# Predictions of a model fitted to DFT for materials that may not exist

With ML-r²SCAN+SOC, we obtain for trigonal BaSr2In2O6 (P-3c1, trigonal) a linear spin-splitting coefficient of the conduction band of 0.0000 eV Å.

With ML-r²SCAN+SOC, we obtain for monoclinic SiC3H9Cl (P21/m, monoclinic) a linear spin-splitting coefficient of the conduction band of 0.0000 eV Å.

Calculations on NaWO2(VO4) (P21/c) with ML-r²SCAN+SOC yield a linear spin-splitting coefficient of the conduction band of 0.0000 eV Å.

Calculations on monoclinic C6H6N2O8Gd (Pc, monoclinic) with ML-r²SCAN+SOC yield a linear spin-splitting coefficient of the conduction band of 0.0642 eV Å.

With ML-r²SCAN+SOC, we obtain for monoclinic Rb3Gd2RhO6 (C2/m, monoclinic) a linear spin-splitting coefficient of the conduction band of 0.0000 eV Å.

Calculations on monoclinic Cr5O4(SeO3)2Cl3 (C2/m, monoclinic) with ML-r²SCAN+SOC yield a linear spin-splitting coefficient of the conduction band of 0.0000 eV Å.

With ML-r²SCAN+SOC, we obtain for monoclinic Rb2YTlSe4 (P2/m, monoclinic) a linear spin-splitting coefficient of the conduction band of 0.0000 eV Å.

With ML-r²SCAN+SOC, we obtain for monoclinic NH4PO2 (P21/c, monoclinic) a linear spin-splitting coefficient of the conduction band of 0.0000 eV Å.